# Properties predicted by machine learning (not simulated directly)

ML-HSE06, on the structure from r2SCAN+U gives tetragonal Ta$_2$SnCoO$_8$ [P$\bar{4}$2$_1$m] an optical dielectric constant of 4.55. ML-RPBE predicts that a (20$\bar{2}$1) slab of hexagonal CuPt$_4$Sb$_3$ [P6/mmm] has a WF of 4.53 eV.